Machine-learning estimates, not calculations

crystal & case & functional & remark & result \\
\hline
α-Al2O3 & Ag substituting for Al next to Si replacing an Al atom & surrogate HSE06 & shallow levels aren't counted & transition level above valence band (-1/-3) 7.63 eV \\
baddeleyite-type HfO2 & complex of P on the O site and substitutional Si on the Hf sublattice & ML-estimated HSE06 & shallow levels aren't counted & -1/-3 level, VBM-referenced 5.56 eV \\
Hf0.5Zr0.5O2 in hafnia's polar orthorhombic form, with Hf and Zr in alternate (001) planes & 1NN complex of P at a site normally held by O with a single Ca atom replacing Hf & ML-predicted HSE06 & shallow levels aren't counted & transition level above valence band (+3/+1) 2.48 eV \\
4H-SiC & As_Si-Cu_i pair & ML-HSE06 & shallow levels aren't counted & (+2/+1) level measured from the valence band maximum 2.11 eV \\